# Machine-learning estimates (not simulated directly)

Crystal; Space group; Functional; Highest phonon frequency [cm-1]
Co6GaAl5; Cmmm; ML-DFT (r2SCAN); 421
Na₆OI₄; R3̄c, no. 167; ML-r²SCAN+rVV10; 398
CaZn₄; C2/m, no. 12; ML-DFT (r2SCAN); 221
Ca₂CuTeO₆; I4/m, no. 87; ML-DFT (r2SCAN); 736
NaLuO₂; C2/c, no. 15; ML-DFT (r2SCAN); 591
HfSc₃V₁₁O₃₃; P4₂/nmc, no. 137; ML-r²SCAN+U; 1049
Lu₃In₅O₁₂; Ia3̄d, no. 230; ML-DFT (r2SCAN); 684
CaH₂V₂O₇; C2/c, no. 15; ML-r²SCAN+U; 3235
SrSn(BO₃)₂; R3̄, no. 148; ML-DFT (r2SCAN); 1393
Co₁₅Ni₂Sn; P4/nmm, no. 129; ML-DFT (r2SCAN); 302
Fr3Gd3Nb2P12O41; P1; ML-DFT (r2SCAN); 1308
KC₇Bi₃; P6/m, no. 175; ML-DFT (r2SCAN); 1848